Throughout this document, values are a machine-learned model's estimates of what the named functional would produce, not calculations or measurements. Some random noise has been added.

The table lists the estimated r2SCAN+rVV10 relaxed separation work for a film of Rh(111) on fluorite-structured ThO2(111) with H at 0.56 monolayer coverage at the interface (remark: this method failed a lab check: a work of adhesion's change between two substrates) as 0.8 J m-2.
According to estimated DFT-r2SCAN, the work of separation for Pt(001) bonded to scheelite-structured SrMoO4(112) with an amount of Cl equivalent to 2/3 ML in between (remark: not checked against measurements) equals 0.2 J m-2.
We consider a film of TiAl(101) on HfO2(101) (tetragonal zirconia type) with Ti at an areal density of 10.0 nm^-2 at the interface (remark: this method failed a lab check: a work of adhesion's change between two substrates), for which the estimated r2SCAN+rVV10 interfacial work of separation (both surfaces relaxed, impurity retained by the one that binds it more strongly) is 3.1 J m-2.
Based on estimated r2SCAN+rVV10, the relaxed separation energy per unit area for Pd(111) on rock salt-structured TiN(001) with a sheet density of 6.7e14 N atoms per cm² between them (remark: this method has passed no lab check, and failed one on pairs that react) is estimated at 2.1 J m-2.
The work of separation after relaxation that estimated DFT-r2SCAN assigns to an interface holding 8.4 H atoms per square nanometre between Au(001) and MnP-structured NiGe(011) (remark: not checked against measurements) is about 1.1 J m-2.
As for an overlayer of CuAu(101) on calcium hexaboride-structured YB6(111) with 6.1 atoms of Zr per square nanometre at the buried interface (remark: not checked against measurements), the work of separation (relaxed separated slabs minus the joined interface, per unit area, with the impurity on its preferred side) with estimated DFT-r2SCAN comes out at 2.2 J m-2.
For a system consisting of the Co(0001)/rock salt-structured TiN(110) interface with N at 7.9 atoms per nm² (remark: this method has passed no lab check, and failed one on pairs that react), the estimated r2SCAN+rVV10 relaxed work of separation (cost per unit area of detaching the film, with the impurity on the more favourable face) is 2.4 J m-2.
According to estimated r2SCAN+rVV10, the relaxed separation work (lower of the values for leaving the impurity on the film or on the substrate) for the AgMg(110)-on-ZrO2(111) (baddeleyite type) interface carrying 8.1 Mg atoms per square nanometre (remark: this method failed a lab check: a work of adhesion's change between two substrates) equals about 1.3 J m-2.
For ζ-Fe2N-structured V2C(110) coated with Ag(001), with Si at a coverage of 1.11 ML at the boundary (remark: not checked against measurements), we find the estimated DFT-r2SCAN separation energy per unit area (after relaxation, impurity kept on the side that minimizes the energy) to be 1.6 J m-2.
For the interfacial work of separation (both surfaces relaxed, impurity retained by the one that binds it more strongly) for CuZn(110) in contact with Co2Si-structured Ni2Si(210) across an interface containing 3.2 atoms of N per square nanometre (remark: this method has passed no lab check, and failed one on pairs that react), the estimated r2SCAN+rVV10 value is 2.4 J m-2.
Note that the estimated DFT-r2SCAN work of separation for the W(110)/X2 oxyorthosilicate-structured Y2SiO5(-111) interface after the addition of a sheet density of 9.2e14 B atoms per cm² (remark: not checked against measurements) is 1.48 J m-2.
Going by estimated r2SCAN+rVV10, the relaxed film-substrate work of separation for Ag(111) on α-MoB-structured WB(112) with 2.6 atoms/nm² of Cl between them (remark: this method has passed no lab check, and failed one on pairs that react) should be about 1.4 J m-2.
Our estimated DFT-r2SCAN estimate of the relaxed adhesion energy (work per area to split the interface, minimized over which surface keeps the impurity) for a film of Al3Sc(111) on WSi-terminated W5Si3-structured W5Si3(110) with Cl at a coverage of 0.60 ML at the interface (remark: not checked against measurements) is 0.5 J m-2.
What does estimated DFT-r2SCAN give for the relaxed work of adhesion of the Pd(111)/anti-CdI2-structured Ta2C(01-12) stack with H impurities at 1.3e15 cm⁻² between the layers (remark: not checked against measurements)? 3.1 J m-2.
Method: estimated DFT-r2SCAN; property: relaxed work of separation; structure: an overlayer of Al(111) on calcium hexaboride-structured YB6(111) with S impurities at 6.9e14 cm⁻² at the buried interface (remark: not checked against measurements); value: 0.26 J m-2.
Using estimated DFT-r2SCAN, we find that the interfacial work of separation (both surfaces relaxed, impurity retained by the one that binds it more strongly) for the Ru(0001)/B-type pentoxide-structured Nb2O5(111) boundary decorated with Cr at an areal density of 11.9 nm^-2 (remark: not checked against measurements) is about 2.5 J m-2.
With the estimated r2SCAN+rVV10 functional, the work of separation for the Al(111)/Hf-terminated aluminium diboride-structured HfB2(0001) junction incorporating Cl at 0.67 monolayer coverage (remark: this method has passed no lab check, and failed one on pairs that react) works out to 0.4 J m-2.
For an overlayer of Pb(001) on ζ-Fe2N-structured Mo2C(101) with 2.4 atoms/nm² of N at the buried interface (remark: this method has passed no lab check, and failed one on pairs that react), we find the estimated r2SCAN+rVV10 interfacial work of separation (both surfaces relaxed, impurity retained by the one that binds it more strongly) to be 1.29 J m-2.
